Task: estimate the ML-DFT (r2SCAN) result for Ti<sub>2</sub>Sc<sub>4</sub>Ge<sub>3</sub>N<sub>3</sub> (No. 15).
Answer: resistivity times mean free path along best axis 18 ×10⁻¹⁶ Ω m²

Task: estimate the ML-r²SCAN+rVV10 result for CaCoSn (P4/nmm).
Answer: resistivity times mean free path along best axis 22 ×10⁻¹⁶ Ω m²